{"formula": "MnSi6GeMo3Pt5", "sg": "P4/mmm", "xc": "ML-DFT-r2SCAN", "intraband plasma frequency [eV]": 3.0}
{"formula": "FeMnSnGe2", "sg": "I-4m2", "xc": "ML-DFT-r2SCAN", "intraband plasma frequency [eV]": 2.9}
{"formula": "Mn5Cr2CuC3", "sg": "R-3m", "xc": "ML-DFT-r2SCAN", "intraband plasma frequency [eV]": 1.9}
{"formula": "Ca2Sc3Si5", "sg": "Ibam", "xc": "ML-DFT-r2SCAN", "intraband plasma frequency [eV]": 2.2}
{"formula": "AlFe6Si", "sg": "P4/mmm", "xc": "ML-DFT-r2SCAN", "intraband plasma frequency [eV]": 5.2}
{"formula": "In3Ir2Ru2Sc", "sg": "P-42m", "xc": "ML-DFT-r2SCAN", "intraband plasma frequency [eV]": 4.4}
{"formula": "Mg4ScTi3Mn4", "sg": "Pm-3n", "xc": "ML-DFT-r2SCAN", "intraband plasma frequency [eV]": 2.4}
{"formula": "CuLiCaSi2", "sg": "I-4m2", "xc": "ML-DFT-r2SCAN", "intraband plasma frequency [eV]": 5.0}
{"formula": "Cr3N2", "sg": "Pnma", "xc": "ML-DFT-r2SCAN", "intraband plasma frequency [eV]": 1.6}
{"formula": "K3Pt2S4", "sg": "Cmcm", "xc": "ML-r2SCAN+rVV10", "intraband plasma frequency [eV]": 1.2}
{"formula": "GaBe3", "sg": "P-6m2", "xc": "ML-DFT-r2SCAN", "intraband plasma frequency [eV]": 7.7}
{"formula": "Pb2Rh2ReTi3", "sg": "P-3m1", "xc": "ML-DFT-r2SCAN", "intraband plasma frequency [eV]": 2.6}